NdS2 (P21/c), at 300 K by ML-r2SCAN => anharmonic linewidth/frequency (heat-capacity-weighted, %) 1.84
ScRuCuIn (F-43m) by ML-r2SCAN => α_s (opaque sample) 43.5 %
Sr3La2O5Br2 (I4/mmm) by ML-r2SCAN => electron effective mass m_e* along the c direction 1.56 m0
ScNi7 (Fm-3m) by ML-r2SCAN => ratio of bulk to shear moduli (K/G) 2.28
rhombohedral Ga7Te10 (01-12)/rhombohedral BaSnF6 (11-20), coincidence cell 2 by ML-r²SCAN+rVV10 => interfacial dipole 0.34 eV
Al2Cd2B2Te5S3 (Pmn21) by ML-r²SCAN + SOC => spin splitting of the valence band 5.61 meV
YInGeS4 (P21) by ML-r²SCAN + SOC => spin splitting of the valence band 0.31 meV
RuNbO4 (P-421m) by ML-r2SCAN => total magnetic moment per atom 0.001 μB per atom